Estimated by a model fitted to DFT

formula; functional; remark; W_sep [J m⁻²]
cubic Co2MnGa(110) grown on bct In(001); estimated r2SCAN+rVV10; -; 2.12
SiO2(110) (rutile type) covered by Al3Sc(111); estimated r2SCAN+rVV10; this method failed a lab check: a work of adhesion's change between two substrates; 1.25